Surrogate-model predictions

Within estimated r2SCAN+rVV10, the molybdenum diboride (01−12)–gallium (010) interface (remark: this method has passed no lab check, and failed one on pairs that react) is found to have a work of separation of 2.7 J/m2.
Within estimated r2SCAN+rVV10, the hexagonal PtSn (10-10)/orthorhombic palladium monosilicide (011) interface is found to have a work of separation of 2.27 J/m2.
the tetragonal copper cadmium germanium selenide (001)/cubic barium zirconate (100) interface was studied in estimated r2SCAN+rVV10, where its work of separation equals 0.84 J/m2.
the trigonal lanthanum oxysulfide (01-11)/tetragonal silver aluminum sulfide (110) interface was studied in estimated r2SCAN+rVV10, where its work of separation equals 0.72 J/m2.
the NaCl-type terbium arsenide (100)/tetragonal Ta2Ni (101) interface was studied in estimated r2SCAN+rVV10, where its work of separation equals 2.77 J/m2.
the tetragonal Th2N2Te (102)/monoclinic zinc diarsenide (100) interface was studied in estimated r2SCAN+rVV10, where its work of separation equals 0.62 J/m2.
the cubic indium arsenide (110)/hexagonal silver cobalt oxide (10-10) interface was studied in estimated r2SCAN+rVV10, where its work of separation equals 0.8 J/m2.
Within estimated r2SCAN+rVV10, the titanium disilicide (111) (Fddd)/orthorhombic zirconium digermanide (001) interface is found to have a work of separation of 1.85 J/m2.
Within estimated r2SCAN+rVV10, the ditungsten carbide (111)–iron (110) interface (remark: this method has passed no lab check, and failed one on pairs that react) is found to have a work of separation of 4.2 J/m2.
Within estimated r2SCAN+rVV10, the α-Ta (110)/hexagonal Hf5Ge3 (10-10) interface is found to have a work of separation of 4.64 J/m2.
the tetragonal praseodymium oxybromide (001)/tetragonal nickel fluoride (100) interface was studied in estimated r2SCAN+rVV10, where its work of separation equals 0.27 J/m2.
the trigonal Ti3O (10-11)/C49 zirconium disilicide (010) interface was studied in estimated r2SCAN+rVV10, where its work of separation equals 4.51 J/m2.
the molybdenum mononitride (10−10)–iron (110) interface was studied in estimated r2SCAN+rVV10 (remark: this method has passed no lab check, and failed one on pairs that react), where its work of separation equals 3.49 J/m2.
the tetragonal TaRu (110)/orthorhombic Ir2Si (001) interface was studied in estimated r2SCAN+rVV10, where its work of separation equals 4.91 J/m2.
Within estimated r2SCAN+rVV10, Fm-3m Ca(100) on C2/m Ni3Sn4(100) is found to have a work of separation of 2.27 J/m2.
P63/mmc Ru(0001) on P63/mmc Ti(0001) was studied in estimated r2SCAN+rVV10, where its work of separation equals 5.84 J/m2.
Within estimated r2SCAN+rVV10, the tetragonal Ti4O5 (101)/MAX-phase Zr2InN (0001) interface is found to have a work of separation of 3.11 J/m2.
Within estimated r2SCAN+rVV10, the Hf-ended strontium hafnate (010)–lithium (110) interface (remark: this method failed a lab check: a work of adhesion's change between two substrates) is found to have a work of separation of 1.14 J/m2.
P6/mmm BaAg5(10-10) on P6/mmm LaGa2(0001) was studied in estimated r2SCAN+rVV10, where its work of separation equals 1.91 J/m2.
Within estimated r2SCAN+rVV10, P63/mmc Zr(10-10) on P63/mmc Ti2InN(0001) is found to have a work of separation of 3.86 J/m2.
Within estimated r2SCAN+rVV10, the hexagonal titanium (10-11)/D019 trititanium aluminide (20-21) interface is found to have a work of separation of 4.65 J/m2.
Pm-3m CoAl(111) on R-3m Bi(0001) was studied in estimated r2SCAN+rVV10, where its work of separation equals 2.32 J/m2.
Within estimated r2SCAN+rVV10, the orthorhombic dicalcium silicide (001)/cubic potassium magnesium fluoride (100) interface is found to have a work of separation of 0.79 J/m2.
P6/mmm NbB2(0001) on P-62m Pd2Si(11-21) was studied in estimated r2SCAN+rVV10, where its work of separation equals 4.11 J/m2.
Within estimated r2SCAN+rVV10, the orthorhombic AuSn4 (110)/rhombohedral KHoS2 (0001) interface (remark: this method failed a lab check: work of separation) is found to have a work of separation of 0.6 J/m2.
Fm-3m Pd(111) on Fd-3m YPt2(110) was studied in estimated r2SCAN+rVV10, where its work of separation equals 3.59 J/m2.
Within estimated r2SCAN+rVV10, P63/mmc Ti2InN(0001) on P-1 Nb2Se9(010) (remark: this method failed a lab check: work of separation) is found to have a work of separation of 3.6 J/m2.
Within estimated r2SCAN+rVV10, the cubic ruthenium aluminide (100)/hexagonal scandium diboride (11-20) interface is found to have a work of separation of 5.85 J/m2.
P4/mmm NbRu(110) on Fm-3m Au(100) was studied in estimated r2SCAN+rVV10, where its work of separation equals 3.63 J/m2.
the strontium molybdate (112)–aluminum (111) interface was studied in estimated r2SCAN+rVV10 (remark: this method failed a lab check: a work of adhesion's change between two substrates), where its work of separation equals 0.7 J/m2.
Within estimated r2SCAN+rVV10, the α-W (110)/cubic LuMg (110) interface is found to have a work of separation of 3.6 J/m2.
Within estimated r2SCAN+rVV10, the orthorhombic calcium titanate (100)/cubic lanthanum nitride (100) interface is found to have a work of separation of 1.01 J/m2.